Cu$_{8}$Ag$_{2}$Ga (P$\bar{1}$) / ML-DFT-r2SCAN / N(E$_{F}$) including spin-orbit coupling: 0.284 per eV per atom
HfNbCAs (P$\bar{3}$m1) / ML-DFT-r2SCAN / N(E$_{F}$) including spin-orbit coupling: 0.170 per eV per atom
Y$_{4}$GeTe$_{3}$Se$_{2}$O (P4$_{2}$/nnm) / ML-DFT-r2SCAN / N(E$_{F}$) including spin-orbit coupling: 0.134 per eV per atom
Cs$_{5}$Ca$_{3}$Br$_{12}$ (P$\bar{6}$2m) / ML-r²SCAN+rVV10 / N(E$_{F}$) including spin-orbit coupling: 0.317 per eV per atom